Machine-learning estimates, not calculations

{"formula": "Ti6Ge5 (110)/NdHg (111) interface", "xc": "surrogate r²SCAN+rVV10", "work of separation W_sep [J m-2]": 2.5}
{"formula": "Hf3AlN (001)/barium nickelate (10-10) interface", "xc": "surrogate r²SCAN+rVV10", "remark": "this method failed a lab check: work of separation", "work of separation W_sep [J m-2]": 3.8}
{"formula": "AuSn (0001)/bismuth oxide (010) interface", "xc": "surrogate r²SCAN+rVV10", "remark": "this method failed a lab check: work of separation", "work of separation W_sep [J m-2]": 0.6}
{"formula": "Fm-3m ThGe(100) on Pnma BaCeO3(001)", "xc": "surrogate r²SCAN+rVV10", "remark": "this method failed a lab check: work of separation", "work of separation W_sep [J m-2]": 1.5}